Estimates, from a fitted model

ML-estimated Debye temperature [kelvin]:
Ho0.2Yb0.8 120
Al3Co 550
Sr2Mg(FeO3)2 460
CuNi2Se3.91Te0.09 (Fd-3m) 240
AgInNiTe3 170
NdCrFeGe4 320
BaCo2Sb0.04P1.96 360
NaNdSi3 (Pm-3m) 350
Pd3Se16Ta4 190
Ti3Pd7 320
MgPd1.25Sb0.96Sn0.04 270
CePPt 250
Al0.1591Tl0.0049Ge0.832Ni3.004 440
Hf2Al3.5In1.5 370
PdNiSn 270
K3Be2SbO6 440
PrNi3B2 450
BaAs4 200
CoRhVSi 380
Si4P 530
YbPd2O2 270
La4AlOs 170
Fe0.44N0.56 500
Ti3Ge 380